| Compound | Space group | System | Functional | Remark | Result |
|---|---|---|---|---|---|
| Rb₄TeSe | #123 | - | ML-r2SCAN+rVV10 | without LO-TO splitting | maximum zone-center phonon frequency (no LO-TO splitting) 124 cm^-1 |
| ZnLiNaS₂ | #146 | - | ML-r2SCAN | - | bulk modulus 44.2 GPa |
| Pt2Cu3Ga | R-3m | (01-12) surface | an ML model of the study of adsorption in HSE06+D4 (starting from r2SCAN's structures) | - | energy of adsorption of OH from the D4-corrected HSE06 hybrid functional -0.11 eV |
| ScGe₂Ga | #34 | - | ML-r2SCAN | - | electron-phonon resistivity at 300 K 24.5 uOhm cm |